Estimates for ideal, clean interfaces

{"compound": "R-3c AlF3(11-20) on Fm-3m GeTe(100)", "method": "surrogate r2SCAN+rVV10", "work per unit area to separate the interface into two free surfaces [J/m²]": 0.23}
{"compound": "monoclinic V₂O₅(001) covered by hexagonal SrIn₂P₂(0001)", "method": "surrogate r2SCAN+rVV10", "work per unit area to separate the interface into two free surfaces [J/m²]": 1.25}
{"compound": "tetragonal KInTe₂(110) covered by monoclinic HfO₂(111)", "method": "surrogate r2SCAN+rVV10", "work per unit area to separate the interface into two free surfaces [J/m²]": 0.44}
{"compound": "cubic CsF(100) covered by cubic NbN(100)", "method": "surrogate r2SCAN+rVV10", "remark": "this method failed a lab check: work of separation", "work per unit area to separate the interface into two free surfaces [J/m²]": 0.5}
{"compound": "tetragonal BaSrTi₂O₆(110) [perovskite (100)] covered by cubic ScAl₃(100)", "method": "surrogate r2SCAN+rVV10", "remark": "this method failed a lab check: work of separation", "work per unit area to separate the interface into two free surfaces [J/m²]": 2.34}
{"compound": "Fm-3m CaO(100) on Pm-3m LaAlO3(100)", "method": "surrogate r2SCAN+rVV10", "work per unit area to separate the interface into two free surfaces [J/m²]": 1.21}
{"compound": "body-centered tetragonal In(001) covered by cubic TiRu(110)", "method": "surrogate r2SCAN+rVV10", "work per unit area to separate the interface into two free surfaces [J/m²]": 2.74}
{"compound": "cubic Laves phase NdPt₂(111) covered by hexagonal Nb₄AlC₃(0001)", "method": "surrogate r2SCAN+rVV10", "work per unit area to separate the interface into two free surfaces [J/m²]": 3.85}
{"compound": "tetragonal Sr₂TiO₄(110) covered by hexagonal Ta₄AlC₃(0001)", "method": "surrogate r2SCAN+rVV10", "remark": "this method failed a lab check: work of separation", "work per unit area to separate the interface into two free surfaces [J/m²]": 1.6}
{"compound": "orthorhombic BeSiN₂(100) covered by CsCl-type SmRh(100)", "method": "surrogate r2SCAN+rVV10", "remark": "this method failed a lab check: work of separation", "work per unit area to separate the interface into two free surfaces [J/m²]": 2.85}
{"compound": "orthorhombic GeS(100) covered by tetragonal ZnF₂(110)", "method": "surrogate r2SCAN+rVV10", "work per unit area to separate the interface into two free surfaces [J/m²]": 0.4}
{"compound": "monoclinic MgV₂O₆(001) covered by orthorhombic AlGaN₂(110) [wurtzite (10-10)]", "method": "surrogate r2SCAN+rVV10", "work per unit area to separate the interface into two free surfaces [J/m²]": 1.44}
{"compound": "Al₃Sc(111)/Nb-terminated Nb₂AlC(0001) interface", "method": "surrogate r2SCAN+rVV10", "remark": "this method has passed no lab check, and failed one on pairs that react", "reversible work per unit area to separate the interface into two free surfaces [J/m²]": 3.93}
{"compound": "tetragonal Cs₂HgO₂(101) covered by orthorhombic ScGe₂(021)", "method": "surrogate r2SCAN+rVV10", "remark": "this method failed a lab check: work of separation", "work per unit area to separate the interface into two free surfaces [J/m²]": 0.39}
{"compound": "B2 TbMg(100) covered by hexagonal Ti(0001)", "method": "surrogate r2SCAN+rVV10", "work per unit area to separate the interface into two free surfaces [J/m²]": 2.86}
{"compound": "pyrochlore Bi₂Ir₂O₇(111) covered by 1T-PtTe₂(0001)", "method": "surrogate r2SCAN+rVV10", "work per unit area to separate the interface into two free surfaces [J/m²]": 0.99}